{"compound": "CsYCr2O8", "space_group": "P-3m1", "method": "ML-r2SCAN", "CBM effective mass [m₀]": 2.1}
{"compound": "amorphous tin aluminum silicon oxide (Sn0.62Al0.28Si0.1O1.86)", "method": "ML-r2SCAN+rVV10", "remark": "a learned potential made the glass", "per-atom formation energy [eV/atom]": -2.2}
{"compound": "ScGa2/AlN(0001) interface", "method": "ML-r2SCAN with HSE06 band edges", "remark": "this method failed a lab check", "Ec − EF at the interface [eV]": 2.6}
{"compound": "Ra3V2O8", "space_group": "R-3m", "system": "neutral oxygen vacancy, O-rich", "method": "ML-r2SCAN+U", "formation energy E_f [eV]": 5.6}